Approximate values from a learned model for real and hypothetical materials (not first-principles results)

Task: estimate the ML-hybrid DFT (HSE06) result for nitrogen incorporated on the sulfur sublattice in HfP2S6 [Fdd2, no. 43] (remark: further charges may be stable).
Answer: charge-state transition level (+1/0) under the CBM 2.78 eV

Task: estimate the ML-DD-RSH-CAM result for bromine incorporated on the oxygen sublattice in Au3GaO6 [P-1, no. 2] (remark: further charges may be stable).
Answer: charge-state transition level (+1/0) under the CBM 0.98 eV

Q: What does ML-r2SCAN with HSE06 band edges give for an indium-on-phosphorus antisite in Ca3In2P4 [C2/c, no. 15] (remark: further charges may be stable)?
A: The charge-state transition level (+1/0) under the CBM is 1.32 eV.

Task: estimate the ML-r2SCAN with HSE06 band edges result for germanium incorporated on the selenium sublattice in AsFeSe [P21/c, no. 14] (remark: further charges may be stable).
Answer: charge-state transition level (+1/0) under the CBM 0.69 eV